Crystal, Symmetry, Functional, Specific surface energy [J/m^2]
NbN₂ (401) surface, "C2/m, No. 12", ML-PBEsol, 1.2
La₂YGe₂ (110) surface, "P4/mbm, No. 127", ML-r2SCAN, 1.1